Compound  Functional  Remark  Unrelaxed W_sep [J m-2]
a-HfO2/crystalline Pd3Ir interface, interfacial oxygen 7 nm⁻²  ML-DFT-r2SCAN  a learned potential made the glass  1.9
a-HfSiO4/crystalline NbAlN2 interface, interfacial oxygen 4.5 nm⁻²  ML-DFT-r2SCAN  a learned potential made the glass  3.6